# ML estimates for real and hypothetical materials

With ML-r2SCAN with HSE06 band edges, we obtain for a N-for-O substitution (NO) in AlMoO$_{3}$ in P6$_{3}$/mmc (remark: further charges may be stable) a trap level E$_{t}$ − E$_{v}$ (−/0) of 1.38 eV.